Estimates, from a fitted model

compound | ML-estimated highest optical phonon frequency [cm-1]
tetragonal Lu0.99Eu0.01VO4 (space group No. 141) is 910
BaV2Zn2O8 is 950
Na3GdO3 is 520
Hf6C3O2 is 630
LaK2Tb2SeF9 is 500
NaAl0.06Ga0.94O2 is 740
TlCoO3 is 640
Ca2Ir3O8 is 670